According to ML-r²SCAN+rVV10, Fm-3m Al(100) on P42/mnm SnO2(101), fit 2 (remark: this method failed a lab check) has a work of separation W_sep of 3.10 J/m2.

At the ML-r²SCAN level, Mn₄CoTiN₂ in Pm shows a predicted E_g of 0.00 eV.